# Surrogate-model predictions for known or invented materials (not simulated directly)

When BaAl2O4 (Cmc21) (at 300 K) is calculated with ML-r2SCAN+U, the phonon frequency below which 50% of the heat is carried is 57.0 cm-1.
When Rb5BaNa5CaTa2P8 (P-1) (at 300 K) is calculated with ML-r²SCAN, the phonon frequency below which 50% of the heat is carried is 25.5 cm-1.
When orthorhombic Mg2BaS3 (Immm, orthorhombic) (at a temperature of 300 K) is calculated with ML-r2SCAN+rVV10, the phonon frequency below which 50% of the heat is carried is 70.9 cm-1.
When hexagonal SrSb (P-62m, hexagonal) (at a temperature of 300 K) is calculated with ML-r2SCAN+rVV10, the phonon frequency below which 50% of the heat is carried is 42.7 cm-1.
We ran ML-r2SCAN+rVV10 on Ga3InGe2Se8 (Cmcm) (at 300 K) and found that its phonon frequency below which 50% of the heat is carried is 27.1 cm-1.
We ran ML-r²SCAN on monoclinic W2InCuO8 (C2/c, monoclinic) (at a temperature of 300 K) and found that its phonon frequency below which 50% of the heat is carried is 52.1 cm-1.
We ran ML-r²SCAN on orthorhombic AlSiN3 (Pnma, orthorhombic) (at a temperature of 300 K) and found that its phonon frequency below which 50% of the heat is carried is 166 cm-1.
When orthorhombic RuSe2 (Pnnm, orthorhombic) (at a temperature of 300 K) is calculated with ML-r²SCAN, the phonon frequency below which 50% of the heat is carried is 102 cm-1.
We ran ML-r²SCAN on orthorhombic MnSr5O6 (Pca2_1, orthorhombic) (at a temperature of 300 K) and found that its phonon frequency below which 50% of the heat is carried is 52.8 cm-1.
We ran ML-r²SCAN on tetragonal PtMg2Te4 (P4_322, tetragonal) (at a temperature of 300 K) and found that its phonon frequency below which 50% of the heat is carried is 27.8 cm-1.
We ran ML-r2SCAN+rVV10 on monoclinic GaMgCuTe3 (Cm, monoclinic) (at a temperature of 300 K) and found that its phonon frequency below which 50% of the heat is carried is 31.7 cm-1.
When orthorhombic Y2BaF8 (Pnnm, orthorhombic) (at a temperature of 300 K) is calculated with ML-r²SCAN, the phonon frequency below which 50% of the heat is carried is 53.1 cm-1.
When trigonal Ra2Sr2O2TeS (P3m1, trigonal) (at a temperature of 300 K) is calculated with ML-r²SCAN, the phonon frequency below which 50% of the heat is carried is 40.5 cm-1.
We ran ML-r2SCAN+rVV10 on triclinic ordered SrMgTe0.25Se0.75S (P-1, triclinic) (at a temperature of 300 K) and found that its phonon frequency below which 50% of the heat is carried is 45.7 cm-1.
When tetragonal Mn2BaF6 (P4_2/mnm, tetragonal) (at a temperature of 300 K) is calculated with ML-r2SCAN+U, the phonon frequency below which 50% of the heat is carried is 48.8 cm-1.
When triclinic MnIr2P2O8 (P-1, triclinic) (at a temperature of 300 K) is calculated with ML-r²SCAN, the phonon frequency below which 50% of the heat is carried is 54.2 cm-1.
When SrCaNiO3 (P-1) (at 300 K) is calculated with ML-r²SCAN, the phonon frequency below which 50% of the heat is carried is 63.1 cm-1.
When orthorhombic ZnNdRbTe3 (Cmcm, orthorhombic) (at a temperature of 300 K) is calculated with ML-r2SCAN+rVV10, the phonon frequency below which 50% of the heat is carried is 31.0 cm-1.
We ran ML-r2SCAN+U on trigonal CoMn4B8SO18 (P-3m1, trigonal) (at a temperature of 300 K) and found that its phonon frequency below which 50% of the heat is carried is 78.5 cm-1.
We ran ML-r2SCAN+U on rhombohedral Ba3VAl3O9 (R-3, rhombohedral) (at a temperature of 300 K) and found that its phonon frequency below which 50% of the heat is carried is 48.0 cm-1.
We ran ML-r2SCAN+U on monoclinic LaCrO5 (C2/c, monoclinic) (at a temperature of 300 K) and found that its phonon frequency below which 50% of the heat is carried is 47.6 cm-1.
When tetragonal BiInRh2Nb2 (I-42d, tetragonal) (at a temperature of 300 K) is calculated with ML-r²SCAN, the phonon frequency below which 50% of the heat is carried is 51.6 cm-1.
We ran ML-r²SCAN on triclinic Ge2O3H2 (P-1, triclinic) (at a temperature of 300 K) and found that its phonon frequency below which 50% of the heat is carried is 40.6 cm-1.
We ran ML-r2SCAN+U on orthorhombic NiLiK5Si2O8 (Cmcm, orthorhombic) (at a temperature of 300 K) and found that its phonon frequency below which 50% of the heat is carried is 70.7 cm-1.
We ran ML-r²SCAN on rhombohedral Rb2TiI6O18 (R-3, rhombohedral) (at a temperature of 300 K) and found that its phonon frequency below which 50% of the heat is carried is 36.1 cm-1.
When rhombohedral ordered CdSe0.25S0.75 (R3m, rhombohedral) (at a temperature of 300 K) is calculated with ML-r²SCAN, the phonon frequency below which 50% of the heat is carried is 32.4 cm-1.
We ran ML-r2SCAN+U on hexagonal FeLaO5P (P6_3, hexagonal) (at a temperature of 300 K) and found that its phonon frequency below which 50% of the heat is carried is 51.3 cm-1.
We ran ML-r²SCAN on AuSc3Se6 (P3) (at 300 K) and found that its phonon frequency below which 50% of the heat is carried is 28.8 cm-1.
We ran ML-r²SCAN on ZnSnSiO5 (C2/c) (at 300 K) and found that its phonon frequency below which 50% of the heat is carried is 64.7 cm-1.
When triclinic KH3P2O6 (P-1, triclinic) (at a temperature of 300 K) is calculated with ML-r²SCAN, the phonon frequency below which 50% of the heat is carried is 49.2 cm-1.
When monoclinic SnRaO2 (P2_1/c, monoclinic) (at a temperature of 300 K) is calculated with ML-r²SCAN, the phonon frequency below which 50% of the heat is carried is 32.0 cm-1.
We ran ML-r²SCAN on trigonal Fr3TeO3At (P3, trigonal) (at a temperature of 300 K) and found that its phonon frequency below which 50% of the heat is carried is 19.7 cm-1.